Within ML-r2SCAN, CoScB4 (Pbam) is found to have a Young's modulus of 438 GPa.
Mg4Co9Cu8Ni3 (P4/mmm) was studied in ML-r2SCAN, where its elastic constant (C66) equals 59.3 GPa.
Within ML-r2SCAN shifted to the HSE06 gap, PuSrRb2O4 (P2/m) is found to have an onset of direct absorption at 1 per μm of 3.47 eV.
Within ML-r2SCAN+U, CsVB2P2Au6 (Cmc21) (300 K) is found to have an isochoric heat capacity of 1.78 MJ/(m³ K).
Within ML-r2SCAN+U, WCr3Ba2O12 (R-3m) is found to have a distance to the next valence band of its spin of 0.017 eV.
Within ML-r2SCAN+U, HgV4S10 (Fdd2) is found to have an elastic constant (C33) of 38 GPa.
ZnAl3Na2H4Cl9 (R-3c) was studied in ML-r2SCAN, where its vibrational free energy (298 K) equals 20 meV/atom.
Within ML-r2SCAN, Cr6Fe2C (Immm) is found to have a size of the spin polarisation at Fermi level of 3.0 %.
Within ML-r2SCAN+U, Ca2YCo2GaO7 (Ima2) is found to have a distance to the next valence band of its spin of 0.013 eV.
Mo6MgSrS8 (P1) was studied in ML-r2SCAN+rVV10 shifted to the HSE06 gap, where its birefringence at 589 nm equals 0.30.
Within ML-r2SCAN, Ru4WV5 (P4/mmm) is found to have an interband ε2 (2 eV) of 34.2.
Within ML-r2SCAN, BaGaN (Pmma) is found to have a net magnetic moment of 0.000 μB/atom.